Neural-network predictions for possibly hypothetical materials (not simulated directly):

Calculations on amorphous Al51Mg34As15 oxide with ML-r2SCAN+rVV10 (remark: a learned potential made the glass) yield a formation energy per atom of -2.87 eV/atom.